According to ML-r2SCAN, V11Ni7P10W7 [P2_1/m] has an elastic constant (C33) of 396 GPa.